Formula, Symmetry, Case, Method, Remark, Acceptor level (0/−) above E_v [eV]
In4AsP3, P-43m, C on P's site, ML-r2SCAN with HSE06 band edges, further charges may be stable, 0.0
SrZrAlBO6, "Pmc21, No. 26", Be on the B site, ML-DD-RSH-CAM, further charges may be stable, 2.1
aluminum nitride, "Fm-3m, No. 225", Si on the Al site, ML-r2SCAN with HSE06 band edges, further charges may be stable, 5.2
Ge(TeO3)2, "P21/c, No. 14", N on the O site, ML-hybrid DFT (HSE06), further charges may be stable, 2.2
K2CuVSe2S2, C2/c, Se vacancy, ML-DD-RSH-CAM, further charges may be stable, 2.5
YSi3N5, "P212121, No. 19", C on the N site, ML-hybrid DFT (HSE06), further charges may be stable, 1.7
Cu2Al2Te3Se, "C2, No. 5", vacancy on the Cu sublattice, ML-DD-RSH-CAM, further charges may be stable, 0.0
CsVOCl4, "C2, No. 5", vacancy on the O sublattice, ML-DD-RSH-CAM, further charges may be stable, 3.4
cobalt dioxide, "Pa-3, No. 205", C on the O site, ML-r2SCAN+rVV10 with HSE06 band edges, further charges may be stable, 1.7
RaZn2As2, "I4/mmm, No. 139", As interstitial, ML-DD-RSH-CAM, further charges may be stable, 0.4
MgSnAsP, "I212121, No. 24", Mn on the Sn site, ML-r2SCAN+rVV10 with HSE06 band edges, further charges may be stable, 0.7
Ag2BeGeS4, I-4, Pt on Ge's site, ML-r2SCAN with HSE06 band edges, further charges may be stable, 1.4